Estimated by a model fitted to DFT

| compound | method | remark | work of separation [J m⁻²] |
|---|---|---|---|
| P-3m1 MgBr2(0001) on Fm-3m CeO2(111) | surrogate r2SCAN+rVV10 | - | 0.3 |
| tetragonal CrO2(110) covered by α-Pt2Si(100) | surrogate r2SCAN+rVV10 | - | 1.4 |
| B2 PrMg(100) covered by hexagonal Ti(10-11) | surrogate r2SCAN+rVV10 | - | 2.6 |
| monoclinic YTaO4(001) covered by hexagonal GaN(11-20) | surrogate r2SCAN+rVV10 | - | 2.3 |
| rock-salt LiF(100) covered by orthorhombic BiInO3(110) | surrogate r2SCAN+rVV10 | - | 0.3 |
| L12 VIr3(111) covered by hexagonal C(0001) | surrogate r2SCAN+rVV10 | - | 0.5 |
| Fm-3m HfB12(110) on Fd-3m Ca2Nb2O7(110) | surrogate r2SCAN+rVV10 | this method failed a lab check: work of separation | 1.7 |
| rhombohedral GeTe(11-20) covered by cubic SrMg(100) | surrogate r2SCAN+rVV10 | this method failed a lab check: work of separation | 1.5 |
| P63/mmc Ti3SiC2(0001) on P4/mmm MnPd(001) | surrogate r2SCAN+rVV10 | - | 4 |
| orthorhombic RuB2(110) covered by tetragonal CuAu(001) | surrogate r2SCAN+rVV10 | - | 3.5 |
| tetragonal Hf3Te2(001) covered by L12 VIr3(110) | surrogate r2SCAN+rVV10 | - | 1.9 |
| P-421m BaTe3(101) on R-3m SmSI(0001) | surrogate r2SCAN+rVV10 | - | 0.3 |
| cubic ScPd3(100) covered by monoclinic Co2Al9(001) | surrogate r2SCAN+rVV10 | - | 5.1 |
| cubic Rb2O(111) covered by cubic Li2Se(111) | surrogate r2SCAN+rVV10 | - | 0.6 |
| cubic KBr(110) covered by cubic VH2(111) | surrogate r2SCAN+rVV10 | this method failed a lab check: work of separation | 0.3 |
| TiO2(110) [P42/mnm] covered by tetragonal MgH2(110) | surrogate r2SCAN+rVV10 | - | 1.6 |
| orthorhombic ZnSb(001) covered by trigonal Tm2O2S(0001) | surrogate r2SCAN+rVV10 | - | 0.8 |
| rhombohedral Al2O3(0001) covered by cubic YSe(100) | surrogate r2SCAN+rVV10 | this method failed a lab check: work of separation | 1.4 |
| monoclinic Al2O3(100) covered by tetragonal SrGa4(112) | surrogate r2SCAN+rVV10 | this method failed a lab check: work of separation | 0.5 |
| Fm-3m TbTe(100) on P63/mmc Ti(10-11) | surrogate r2SCAN+rVV10 | - | 2 |
| rhombohedral PtTe(0001) covered by fcc Pd(110) | surrogate r2SCAN+rVV10 | - | 2.2 |
| cubic V3Sn(100) covered by antifluorite Rh2P(100) | surrogate r2SCAN+rVV10 | - | 4.9 |
| V-ended V3Si(001) (A15 type)–Ta(110) interface | surrogate r2SCAN+rVV10 | this method has passed no lab check, and failed one on pairs that react | 4.5 |
| hexagonal LaSeF(10-10) covered by tetragonal CaHCl(001) | surrogate r2SCAN+rVV10 | - | 0.4 |
| orthorhombic SiS2(010) covered by L12 ScRh3(110) | surrogate r2SCAN+rVV10 | this method failed a lab check: work of separation | 1.8 |
| α-B6O(01-12) covered by tetragonal Pd4S(001) | surrogate r2SCAN+rVV10 | this method failed a lab check: work of separation | 3.6 |
| I4/mcm CuAl2(110) on Pm-3m FeNi3(111) | surrogate r2SCAN+rVV10 | - | 4.1 |
| CsCl-type ThTe(111) covered by tetragonal NbPd3(001) | surrogate r2SCAN+rVV10 | - | 2.9 |
| orthorhombic Ag2O3(110) covered by cubic CdS(110) | surrogate r2SCAN+rVV10 | - | 2 |
| I4/mmm Hf3Te2(001) on F-43m InAs(100) | surrogate r2SCAN+rVV10 | this method failed a lab check: work of separation | 0.3 |
| face-centered cubic Ag(111) covered by fcc Pd(110) | surrogate r2SCAN+rVV10 | - | 2.7 |
| tetragonal ZrO2(100) covered by tetragonal Cu2WS4(001) | surrogate r2SCAN+rVV10 | - | 0.4 |